ML-r2SCAN+rVV10 gives C6H4Ag2N4 (P21/c, monoclinic) an effective mass of electrons of 1.7 m0. ML-r²SCAN gives the (101) surface of Sn2GeSi (P4/nmm) a γ_surf of 0.8 J/m2. ML-r2SCAN with HSE06's shift gives amorphous TiO2/Al2O3-doped SiO2 (22.4 mol% TiO2 and 2 mol% Al2O3) (remark: a learned potential made the glass; this method failed a lab check) a predicted Tauc optical gap of 4.9 eV. ML-HSE gives a-Sb5Se82Si13 (remark: a learned potential made the glass) a predicted E_gap (excl. tail states) of 2.2 eV. ML-r²SCAN predicts that Ta4RhPt3(100) (C2/m, monoclinic) has a work function φ of 4.7 eV. ML-r2SCAN+rVV10 predicts that Im-3m V(100) on Pmc21 InGaN2(110) [wurtzite (10-10)] (remark: this method failed a lab check) has an interface separation energy of 3.7 J/m2. ML-r²SCAN predicts that S in Ni at 500 K has a grain boundary segregation free energy of -1.3 eV. an ML model of a dielectric-dependent hybrid+SOC predicts that the junction between Pb0.5Ca0.5HfO3 and BaSnO3 (substrate: AgTaO3(001)) (remark: this method failed a lab check) has a valence band discontinuity ΔEv (positive if higher in the first layer) of 1.8 eV.